Estimated by a model fitted to DFT

Rh(111) on Si-ended Mo3Si(110) (A15 structure) | estimated r²SCAN+rVV10 (remark: this method has passed no lab check, and failed one on pairs that react) | work of separation W<sub>sep</sub>: 4.66 J/m2